Surrogate-model predictions

formula, theory, remark, interfacial work of separation [J/m2]
P-31m Ta2N(0001) on R-3m Ti8C5(0001), surrogate r2SCAN+rVV10, -, 6.3
ThTe(110) covered by Cu3Sn(100), surrogate r2SCAN+rVV10, -, 1.69
interface between Cu(111) and Pt-ended delafossite-type PtCoO2(0001), surrogate r2SCAN+rVV10, "this method has passed no lab check, and failed one on pairs that react", 4.86
SrMg(110) covered by Ni3Se2(01-12), surrogate r2SCAN+rVV10, -, 2.02
MoSe2(0001) covered by LiOH(001), surrogate r2SCAN+rVV10, -, 0.21
Pt(001) on LaPO4(001) (monazite structure), surrogate r2SCAN+rVV10, this method failed a lab check: a work of adhesion's change between two substrates, 0.94
PdCoO2(0001) covered by NbRh3(100), surrogate r2SCAN+rVV10, -, 5.66
P63mc GaN(11-20) on Pbca HfO2(011), surrogate r2SCAN+rVV10, -, 1.53